ML-r²SCAN predicts that tetragonal platinum indium selenide (Pt$_{8}$In$_{2}$Se) (space group P4/mmm) has an electrical resistivity at 300 K of 35.7 micro-ohm cm.
ML-r²SCAN gives hexagonal SrIn$_{3}$Ge$_{2}$Pd$_{3}$ (space group P6/mmm) an electrical resistivity at 300 K of 27.3 micro-ohm cm.
ML-GGA-PBEsol predicts that hexagonal ordered SrGd$_{3}$NiAs$_{1.5}$P$_{2.5}$ (space group P6$_{3}$/mmc) has an electrical resistivity at 300 K of 59 micro-ohm cm.
ML-r²SCAN gives triclinic YTmBi$_{2}$PdPt (space group P1) an electrical resistivity at 300 K of 50 micro-ohm cm.
ML-GGA-PBEsol predicts that orthorhombic Eu-Li-Pd compound EuLiPd (space group Pnma) has an electrical resistivity at 300 K of 23.1 micro-ohm cm.
ML-r²SCAN gives BaRh2 (space group P63/mmc) an electrical resistivity at 300 K of 84 micro-ohm cm.
ML-r²SCAN gives trigonal scandium titanium carbide (ScTi$_{2}$C$_{3}$) (space group P-3m1) an electrical resistivity at 300 K of 11.7 micro-ohm cm.
ML-r²SCAN predicts that rhombohedral Ba-Zr compound Ba$_{2}$Zr$_{17}$ (space group R-3m) has an electrical resistivity at 300 K of 129 micro-ohm cm.
ML-PBEsol+SOC gives tetragonal Lu-Zn compound LuZn$_{4}$ (space group I4/m) an electrical resistivity at 300 K of 16.4 micro-ohm cm.
ML-PBEsol+SOC gives tetragonal lanthanum iridium germanide (LaIrGe) (space group I4$_{1}$md) an electrical resistivity at 300 K of 111 micro-ohm cm.
ML-r²SCAN predicts that Zn2Ga (space group Cmcm) has an electrical resistivity at 300 K of 7.8 micro-ohm cm.
ML-GGA-PBEsol predicts that rhombohedral niobium magnesium silicide (Nb$_{2}$Mg$_{3}$Si) (space group R-3m) has an electrical resistivity at 300 K of 29.8 micro-ohm cm.
ML-r²SCAN predicts that Ni4SnGe (space group P6/mmm) has an electrical resistivity at 300 K of 12.5 micro-ohm cm.
ML-r²SCAN predicts that orthorhombic zirconium zinc carbide (Zr$_{8}$ZnC$_{4}$) (space group Pmmm) has an electrical resistivity at 300 K of 75 micro-ohm cm.
ML-r²SCAN gives orthorhombic La-Ru-Au compound LaRu$_{2}$Au (space group Immm) an electrical resistivity at 300 K of 34.6 micro-ohm cm.
ML-GGA-PBEsol predicts that rhombohedral Cd-Y compound CdY (space group R-3m) has an electrical resistivity at 300 K of 37.9 micro-ohm cm.